Predictions of a model fitted to DFT:

Compound & Space group & Functional & Result \\
\hline
tetragonal Pd5Ni4Al & P4/mmm, #123 & ML-DFT (r2SCAN) & ε_2^inter(1 eV) 39.7 \\
BaCa2Ga2Sn2 & R-3m & ML-DFT (r2SCAN) & elastic constant C33 66 GPa \\
MnIr2Pt & P4/mmm & ML-DFT (r2SCAN) & ε_2^inter(1.25 eV) 53.1 \\
trigonal Sr3Al2SeO9 & P-3m1, #164 & ML-hybrid DFT (HSE06) & predicted band gap including spin-orbit coupling 2.25 eV \\